Task: estimate the ML-r2SCAN+rVV10 result for Pnma Sb2S3(100) on Pnma NiSi(111) (remark: this method failed a lab check).
Answer: work of separation 1.30 J/m²

Task: estimate the ML-HSE06 result for substitutional N on the O site in γ-dimagnesium silicate (remark: further charges may be stable).
Answer: transition level above valence band (0/-1) 3.32 eV

Task: estimate the ML-r2SCAN result for amorphous Si0.52Al0.48O1.012N0.499 (remark: a learned potential made the glass).
Answer: formation energy -2.32 eV/atom

Task: estimate the ML-PBEsol result for Cd3Tm(111) surface in Cmcm.
Answer: surface energy 1.02 J/m2

Task: estimate the ML-r2SCAN result for amorphous Si0.51Al0.45Ti0.04O1.162N0.408 (remark: a learned potential made the glass).
Answer: estimated gap with tail states 2.53 eV

Task: estimate the ML-HSE06 result for substitutional Li on the Zn site in ordered ZnSn0.5Si0.5P2 in I-4 (remark: further charges may be stable).
Answer: transition level above valence band (0/-1) 0.03 eV

Task: estimate the ML-r2SCAN+rVV10 result for ZnBi2Te4 (2L) (remark: this method failed a lab check).
Answer: work of separation 0.301 J/m²

Task: estimate the ML-r2SCAN result for Ru2ThSi2 in Fddd.
Answer: formation energy -0.90 eV/atom

Q: What does ML-r2SCAN+rVV10 give for SnAg2Li6 in P-3m1?
A: The estimated band gap is 0.00 eV.

Q: What does ML-r2SCAN give for AuPd6Sn3Ti3(111) surface in P4/m?
A: The work function is 4.40 eV.

Q: What does ML-r2SCAN give for Ru6Zn4O19 in I23?
A: The estimated band gap is 0.11 eV.

Task: estimate the ML-r2SCAN result for Sc6Co2Zn in P-62m.
Answer: estimated band gap 0.00 eV

Q: What does ML-r2SCAN give for Pt3Cu2La(21-32) surface in P6/mmm?
A: The surface energy is 1.67 J/m2.

Task: estimate the ML-r2SCAN+rVV10 with HSE06 band edges result for Os(0001)/B2O3(01−11) (trigonal boria structure).
Answer: electron barrier 3.66 eV

Task: estimate the ML-r2SCAN+rVV10 result for SnHf2Sc in Cmcm.
Answer: formation energy -0.44 eV/atom

Task: estimate the ML-r2SCAN result for W3ReCuMgO12(110) surface in P-43m.
Answer: ionization potential 5.52 eV

Q: What does ML-r2SCAN give for the Mo(Sn) alloy at 800 K?
A: The free energy of segregation to grain boundaries is -0.89 eV.

Task: estimate the ML-r2SCAN+U+rVV10 result for Ba4Ni4CrO28P7 in P1.
Answer: bulk modulus 66 GPa

Q: What does ML-r2SCAN+rVV10 with HSE06 band edges give for 1L-h-BN supported on Ni(110) (remark: this method failed a lab check)?
A: The electron barrier is 2.03 eV.

Task: estimate the ML-r2SCAN+U and HSE06 result for Mg2As2O7 in P21/c.
Answer: static dielectric constant 7.4

Task: estimate the ML-r2SCAN result for the PdSi/InAlP2(001) metal-semiconductor junction.
Answer: interface energy 0.74 J/m²

Q: What does ML-r2SCAN give for Lu6Se2SF6 in P-3m1?
A: The bulk modulus is 75 GPa.

Task: estimate the ML-r2SCAN result for Al4La3Ge4(013) surface in Immm.
Answer: work function 3.61 eV

Task: estimate the ML-r2SCAN result for Ni4YP2 in P42/mnm.
Answer: shear modulus 85 GPa

Q: What does ML-r2SCAN+rVV10 give for amorphous Zr89Ga11 (remark: a learned potential made the glass)?
A: The formation energy is -0.03 eV/atom.

Task: estimate the ML-HSE06 with spin–orbit coupling result for InAs0.375P0.625/GaSb on InP(001) (remark: this method failed a lab check).
Answer: hole barrier from the first layer into the second -1.02 eV

Task: estimate the ML-HSE06 with spin–orbit coupling result for the interface of Al0.125In0.875P with Ga0.25In0.75P, pseudomorphic on GaSb(110) (remark: this method failed a lab check).
Answer: hole barrier from the first layer into the second -0.11 eV

Task: estimate the ML-r2SCAN result for the (211) surface of Gd3TaSiO9 in P4/mbm (from the bulk band edges).
Answer: ionization potential 6.70 eV

Q: What does ML-r2SCAN give for an amorphous SiO2–HfO2 dielectric stack incorporating a layer of V–Ra–O with cation fractions of 75% V and 25% Ra (remark: a learned potential made the glass; this method failed a lab check; the HfO2 is largely crystalline)?
A: The threshold shift is -0.601 V.

Task: estimate the ML-r2SCAN result for In2BaSi6As2(10-11) surface in P63/mmc.
Answer: surface energy 0.87 J/m2

Q: What does ML-r2SCAN+rVV10 give for P-4m2 AlInAs2(001) [zincblende (100)] on Fd-3m La2Hf2O7(110) (remark: this method failed a lab check)?
A: The work of separation is 0.70 J/m².

Task: estimate the ML-r2SCAN+U result for SiZnF6(110) surface in Fm-3m (from the bulk band edges).
Answer: ionization potential 10.86 eV